Formula, Space group, System, Functional, Remark, Result
(001)-oriented Y5V3SiS8 surface, I4/m, -, ML-r²SCAN, -, surface energy 0.7 J/m2
Ba12Rh2Au5, C2/m, (401) surface, ML-r²SCAN, -, surface energy 0.3 J/m2
"NbP(101) grown on GeS(100), lattice match 2", -, -, ML-r²SCAN+rVV10, this method failed a lab check, work of separation 1.3 J/m²
Th5SiW2C2Se3, Pmn21, -, ML-r²SCAN, -, formation energy -1.0 eV/atom
amorphous Si66Sc34 oxide, -, -, an ML model of a learned potential, -, density 2.6 g/cm³
(101)-oriented Ba3ZrO5 surface, I4/mcm, -, ML-r²SCAN, -, surface energy 0.7 J/m2
LiCuZn4, I4/mmm, -, ML-r²SCAN, -, phonon-limited resistivity at 300 K 6 μΩ cm
Ca3Ti2O7(100)/La2Zr2O7(110) heterojunction, -, -, ML-r²SCAN+rVV10 with HSE06 band edges, -, valence offset (film less substrate) 0.6 eV
Mn in Au at 800 K, -, -, ML-r²SCAN, -, free energy of segregation to grain boundaries -0.1 eV
"NiGe(001) grown on CuGaSe2(101), lattice match 2", -, -, ML-r²SCAN+rVV10, this method failed a lab check, work of separation 1.1 J/m²
C18H26N2O14S2, Pm, -, ML-HSE06, -, electronic permittivity 2.5
Tb2Nb2V2O13, P2/c, temperature: 300 K, ML-r²SCAN, -, isotopically pure lattice thermal conductivity 2.5 W/(m K)